Estimates only: a machine-learned model predicted what each named method would give, and no value below is a calculation or measurement. Some random noise has been added.

If you need the neutral-pair binding energy (positive when the pair is more stable than its separate neutral parts) for a pair of adjacent defects in SiGe comprising an interstitial Nb atom and a single Nb atom replacing Ge, estimated HSE06 gives 1.6 eV.
Evaluating the segregation energy for an interface between IrGe and Si(111) containing substitutional Al on the Si site (remark: an idealized interface) with estimated r2SCAN gives -1.2 eV.
The estimated r2SCAN value of the segregation energy for substitutional Te on the Ge site at the boundary between Ge(001) and a film of Hf2Si (remark: an idealized interface) is -1.89 eV.
Q: What is the estimated r2SCAN interfacial work of separation (both surfaces relaxed, impurity retained by the one that binds it more strongly) for Au(001) deposited over O at a dose of 1.2e15 cm^-2 on rock salt-type NaCl(001) (remark: not checked against measurements)? A: 0.0 J/m².
Our estimated r2SCAN estimate of the interfacial work of separation (both surfaces relaxed, impurity retained by the one that binds it more strongly) for an interface holding a sheet density of 1.3e15 N atoms per cm² between Rh(001) and 4H-type SiC(10-10) (remark: not checked against measurements) is 1.9 J/m².
Question: For Se occupying one Si site at the plane of contact between HfZn2 and Si(110) (remark: an idealized interface), what is the segregation energy (minimum dopant energy over interface sites minus its energy within the semiconductor) in estimated r2SCAN? Answer: -2.47 eV.
The table lists the estimated r2SCAN work of separation for the Cr(110)/La2O3(0001) (A-type sesquioxide structure) interface with 1/4 ML of B (remark: not checked against measurements) as 1.6 J/m².
What does estimated r2SCAN give for the segregation energy (best interface site versus semiconductor bulk, negative values favour pile-up) of Mg substituting for Si located at the Si(001)/amorphous Sc0.8Y0.2O1.5 boundary (remark: an idealized interface; a learned potential made the glass)? -1.4 eV.
Note that the estimated HSE06 pair binding energy (neutral charge states, negative if unbound) for a complex of the B interstitial and Au occupying one Si site at nearest-neighbour separation in 4H-SiC is about 4.19 eV.
Our estimated HSE06 estimate of the defect-pair binding energy (all species neutral, positive for attraction) for the nearest-neighbour configuration of a single Li interstitial and one Te atom in place of a host O atom in SnO2 (P42/mnm) is -0.3 eV.
